Machine-learning estimates, not calculations

surrogate r²SCAN+rVV10 gives Fd3̄m LiZn(100) grown on Fd3̄m NdPt₂(100) a separation work of 2.46 J/m2.